# Predictions of a model fitted to DFT for materials that may not exist

We ran an ML model of a dielectric-dependent hybrid + spin-orbit coupling on the Sr0.5Pb0.5HfO3/NaSbO3 interface (substrate: BiAl0.25Sc0.75O3(001)) (remark: this method failed a lab check) and found that its valence band offset ΔE_v (positive if lower in the second layer) is 1.6 eV.
When Si-Te-Ti-O-N glass (cation ratio Si:Te:Ti = 47:27:26, N/(N+O) = 0.34) is calculated with ML-r²SCAN (remark: a learned potential made the glass), the static dielectric constant ε_0 is 13.
We ran ML-r²SCAN on a neutral Co vacancy in CoCr2Se4 (space group Fd-3m) (Co-rich) and found that its ΔE_f is 1.3 eV.
When cubic CdTe (100) deposited on orthorhombic InS (010) is calculated with ML-r2SCAN+rVV10 (remark: this method failed a lab check), the work of interfacial separation is 0.6 J m-2.